* SnV2CS2 (space group P-3m1): ML-DFT (r2SCAN) elastic constant (C13) 36 GPa